Estimated by a model fitted to DFT

Calculations on W migration by the vacancy mechanism in SiC (F-43m) (3C, on C's site, paired with a vacancy of C, charge +1) with estimated HSE06 yield a diffusion barrier of 5.43 eV. Calculations on the Cu_i defect paired with the O interstitial at nearest-neighbour distance in HfO2 (Pca21) with ML-HSE06 yield an energy gain upon Cu_i(-1) + O_i(-2) → Cu_i–O_i(-3) of 0.38 eV.